Output of a DFT surrogate.

## CrGeSbO6 [P42nm]
ML-r²SCAN results
remark: without LO-TO splitting
highest-frequency Γ mode without LO–TO splitting: 815 cm^-1

## W3Cr on amorphous Al2O3
ML-r²SCAN results
remark: a learned potential made the glass; this method failed a lab check
eWF: 4.0 eV

## InMn2O6 [P-31m]
ML-r2SCAN+U+rVV10 results
estimated bandgap: 0.0 eV

## ordered Hg0.8Zn0.2Te [I-4]
ML-HSE06 results
estimated bandgap: 0.4 eV

## amorphous Hf65Al35 oxynitride with 54% N
ML-r2SCAN+rVV10 results
remark: a learned potential made the glass
formation energy relative to the pure elements: -2.5 eV atom⁻¹

## YBe2ZnC3 [Cmcm]
ML-r²SCAN results
ρ(300 K): 23 μΩ-cm

## CuAlS2(110) (I-42d) with an Ag(110) (Fm-3m) overlayer
ML-r2SCAN+rVV10 results
remark: this method failed a lab check
interfacial work of separation: 0.9 J/m2

## SrHfGa7Pd3 [Cmmm]
ML-r²SCAN results
intraband plasma frequency: 4.2 eV